Source of all values: a machine-learned model estimating the named method's output, not calculations or measurements. Some random noise has been added.

At the estimated HSE level, the E_b (neutral pair from neutral constituents, positive if bound) for the C-W pair (C(i)–W(i)) in diamond cubic silicon (Fd-3m) is about 1.4 eV.
Our estimated HSE estimate of the E_bind (neutral defects, energy cost of separating the pair) for a copper–cobalt defect pair (Cu_i–Co_i) in Si-I is 0.9 eV.
Next is the Co-Zr pair (Co_i–Zr_Ge) in zinc-blende Si0.5Ge0.5 (an ordered alloy), where estimated HSE puts the association energy for neutral pair from neutral constituents (> 0 is attractive) at about 2.0 eV.
The estimated HSE binding energy (positive if they attract) (between neutral defects) for the Y–Au complex (Y_Ge–Au_Ge) in zinc-blende Si0.5Ge0.5 (F-43m, no. 216, an ordered alloy) is 1.1 eV.
The value we adopt for the estimated HSE binding energy of the complex (positive if bound) for neutral defects of the lanthanum-silver pair (La_Si–Ag_Si) in zinc-blende Si0.5Ge0.5 (chemically ordered alloy) is about 1.14 eV.
At the estimated HSE level, the interstitial trapping energy (energy before capture minus energy after, neutral charge states throughout) for an interstitial Mn atom attached to the dopant-decorated vacancy B2V in diamond-cubic Ge is 4.1 eV.
For a system consisting of interstitial Zr held at a single In2V defect in diamond-cubic Ge (Fd-3m) (remark: all defects neutral), the estimated HSE binding energy of the added interstitial is 1.46 eV.
If estimated HSE is used for the defect in Si made by adding an interstitial Al atom to a vacancy with one Be on neighbouring lattice sites, the resulting trapping energy (energy released when the neutral cluster binds one more neutral interstitial) is 5.3 eV.
Turning to the As_{Si}–Br_{Ge} center in zinc-blende SiGe (ordered mixed crystal), the estimated HSE complex binding energy (neutral pair from neutral constituents, positive = bound) amounts to about 1.6 eV.
